Machine-learning estimates, not calculations

Q: What does ML-predicted r2SCAN+rVV10 give for tetragonal CuMnAs(001)/cubic RbI(110) (remark: this method failed a lab check: work of separation)?
A: The work of separation is 0.47 J/m².

Task: estimate the ML-predicted r2SCAN+rVV10 result for tetragonal ZrO2(001)/tetragonal HfO2(001).
Answer: work of separation 2.59 J/m²

Task: estimate the ML-predicted r2SCAN+rVV10 result for orthorhombic Y3Ge5(010)/L12 CuAu3(100).
Answer: work of separation 2.38 J/m²

Q: What does ML-predicted r2SCAN+rVV10 give for rhombohedral RbLaSe2(11-20)/cubic LiCl(100)?
A: The work of separation is 0.38 J/m².

Task: estimate the ML-predicted r2SCAN+rVV10 result for tetragonal AgInS2(101)/tetragonal CuInSe2(101).
Answer: work of separation 1.31 J/m²

Task: estimate the ML-predicted r2SCAN+rVV10 result for C2/m TiO(201) on R-3m PtCoO2(01-12).
Answer: work of separation 3 J/m²

Task: estimate the ML-predicted r2SCAN+rVV10 result for monoclinic TaSe3(10-2)/rhombohedral Pt3Te4(0001).
Answer: work of separation 0.3 J/m²

Task: estimate the ML-predicted r2SCAN+rVV10 result for tetragonal InBi(001)/cubic CaO(100) (remark: this method failed a lab check: work of separation).
Answer: work of separation 0.44 J/m²

Task: estimate the ML-predicted r2SCAN+rVV10 result for orthorhombic KAs(010)/tetragonal CuInS2(101).
Answer: work of separation 0.47 J/m²

Q: What does ML-predicted r2SCAN+rVV10 give for fcc Rh(110)/tetragonal Ca2ZnN2(001) (remark: this method failed a lab check: work of separation)?
A: The work of separation is 2.01 J/m².

Task: estimate the ML-predicted r2SCAN+rVV10 result for cubic La(100)/hexagonal YCu5(10-10).
Answer: work of separation 2.39 J/m²

Q: What does ML-predicted r2SCAN+rVV10 give for α-MoB(001)/cubic LuRh2(111)?
A: The work of separation is 4.77 J/m².

Task: estimate the ML-predicted r2SCAN+rVV10 result for tetragonal FeNi(001)/trigonal HfTe2(0001).
Answer: work of separation 0.81 J/m²

Task: estimate the ML-predicted r2SCAN+rVV10 result for tetragonal Ta5Si3(110)/rhombohedral MgAl2Se4(0001) (remark: this method failed a lab check: work of separation).
Answer: work of separation 0.76 J/m²

Task: estimate the ML-predicted r2SCAN+rVV10 result for P63mc AlN(11-20) on C2/c GdNbO4(010).
Answer: work of separation 2.57 J/m²

Task: estimate the ML-predicted r2SCAN+rVV10 result for tetragonal AlGaAs2(001) [zincblende (100)]/orthorhombic Cs2Se3(010).
Answer: work of separation 0.62 J/m²